Neural-network predictions.

- Ga₀.₆₂₅In₀.₃₇₅As/GaP heterojunction (substrate: Al₀.₉₃₇₅Ga₀.₀₆₂₅As(001)): ML-HSE06 with spin–orbit coupling (remark: this method failed a lab check) E_c(GaP) - E_c(In₀.₃₇₅Ga₀.₆₂₅As) 0.36 eV
- In₀.₅Al₀.₀₆₂₅Ga₀.₄₃₇₅As/In₀.₁₂₅Al₀.₆₂₅Ga₀.₂₅As₀.₃₇₅Sb₀.₆₂₅ heterojunction (substrate: AlAs₀.₆₈₇₅Sb₀.₃₁₂₅(001)): ML-HSE06 with spin–orbit coupling (remark: this method failed a lab check) E_c(In₀.₁₂₅Al₀.₆₂₅Ga₀.₂₅As₀.₃₇₅Sb₀.₆₂₅) - E_c(In₀.₅Al₀.₀₆₂₅Ga₀.₄₃₇₅As) 0.84 eV